Machine-learning estimates, not calculations

With estimated r²SCAN+rVV10, we obtain for the interface between Sb(0001) and WB(110) (remark: this method has passed no lab check, and failed one on pairs that react) a work of separation of 1.04 J/m². With estimated r²SCAN+rVV10, we obtain for Ru(0001) grown on MgB2(10-10) a work of separation of 4.87 J/m². Calculations on Tm(0001) grown on AgGaTe2(101) with estimated r²SCAN+rVV10 (remark: this method failed a lab check: work of separation) yield a work of separation of 2.34 J/m². With estimated r²SCAN+rVV10, we obtain for ScS(100) grown on SnO2(100) (remark: this method failed a lab check: work of separation) a work of separation of 2.08 J/m².